Estimates from a network trained on simulations for possibly hypothetical materials:

ML-r²SCAN+rVV10 run on amorphous Ge9S9Se82 (remark: a learned potential made the glass) finished: formation energy = 0.02 eV/atom
ML-r²SCAN+rVV10 run on amorphous 85.1SiO2–8.6Al2O3–6.3P2O5 (mol%) (remark: a learned potential made the glass) finished: formation energy = -2.91 eV/atom
ML-r²SCAN+rVV10 run on a-Sb24Ag12Se51Hf13 (remark: a learned potential made the glass) finished: formation energy = -0.48 eV/atom
ML-r²SCAN+rVV10 run on a-Ge22S62Se16 (remark: a learned potential made the glass) finished: formation energy = -0.14 eV/atom
ML-r²SCAN+rVV10 run on amorphous 32.3Ga2O3–46.2SnO2–21.5In2O3 (mol%) (remark: a learned potential made the glass) finished: formation energy = -1.86 eV/atom
ML-r²SCAN+rVV10 run on amorphous B62H18Si11O9 at 2.177 g/cm³ (remark: a learned potential made the glass) finished: formation energy = -0.17 eV/atom
ML-r²SCAN+rVV10 run on a-C91Cs9 (density 2.310 g/cm³) (remark: a learned potential made the glass) finished: formation energy = 0.35 eV/atom
ML-r²SCAN+rVV10 run on amorphous 44.9B2O3–42.1Al2O3–13.1MgO (mol%) (remark: a learned potential made the glass) finished: formation energy = -2.86 eV/atom
ML-r²SCAN+rVV10 run on amorphous Mo50Nb26Ta24 oxide (remark: a learned potential made the glass) finished: formation energy = -2.59 eV/atom
ML-r²SCAN+rVV10 run on amorphous 81.7SiO2–10.1Al2O3–8.3B2O3 (mol%) (remark: a learned potential made the glass) finished: formation energy = -2.93 eV/atom
ML-r²SCAN+rVV10 run on a-Ge5Sb9Te45Se41 (remark: a learned potential made the glass) finished: formation energy = 0.01 eV/atom
ML-r²SCAN+rVV10 run on amorphous 37.4Ga2O3–25.2In2O3–37.4WO3 (mol%) (remark: a learned potential made the glass) finished: formation energy = -2.00 eV/atom
ML-r2SCAN meta-GGA run on Al71Ir29 amorphous alloy (remark: a learned potential made the glass) finished: formation energy = -0.55 eV/atom
ML-r2SCAN meta-GGA run on Zr71Co12Ta11Na6 amorphous alloy (remark: a learned potential made the glass) finished: formation energy = 0.13 eV/atom
ML-r²SCAN+rVV10 run on a-O52Hf22Si19H7 (density 2.370 g/cm³) (remark: a learned potential made the glass) finished: formation energy = -2.79 eV/atom
ML-r²SCAN+rVV10 run on amorphous 28.7Y2O3–26.4Al2O3–45BaO (mol%) (remark: a learned potential made the glass) finished: formation energy = -3.44 eV/atom